## AcAtClF in R3m
ML-r2SCAN+rVV10 shifted to the HSE06 gap results
real part of the refractive index at 589 nm with the electric field perpendicular to c: 2.0

## SrMgAlSi2 in I-4m2
ML-DFT (r2SCAN) results
resistivity × MFP, worst axis: 26 ×10⁻¹⁶ Ω m²

## Rb2LaYNb4O14 in Imma
ML-DFT (r2SCAN) results
phonon free energy Fph(1000 K): -259 meV/atom

## Y5Ge3Hf4 in P4/mbm
ML-DFT (r2SCAN) results
phonon free energy Fph(1000 K): -453 meV/atom

## Lu4Ga2O9 in P2_1/c
ML-DFT (r2SCAN) results
theoretical density: 8.1 g/cc

## BaBePH in P3m1
ML-r2SCAN with spin–orbit coupling results
conduction-band spin-splitting coefficient α: 0.092 eV Å

## BaSc6TaIr8 in P3m1
ML-DFT (r2SCAN) results
heat of formation with spin-orbit effects included: -0.9 eV/atom

## ScTl2Sn in P4/mmm
ML-DFT (r2SCAN) results
longitudinal wave velocity: 2.9 km/s

## Ca3Cu2O5 in Pnma
ML-DFT (r2SCAN) results
r2SCAN band gap without spin-orbit coupling: 1.2 eV

## Y5CuPd6 in Immm
ML-DFT (r2SCAN) results
resistivity scaling figure of merit ρλ for the best axis: 13 ×10⁻¹⁶ Ω m²

## RhIrZnAl in F-43m
ML-DFT (r2SCAN) results
700–1350 nm absorption cross section per volume of a sphere in water in the small-particle limit: 8.3 μm²/μm³

## Ga7AlO12 in R-3
ML-DFT (r2SCAN) results
K/μ: 2.2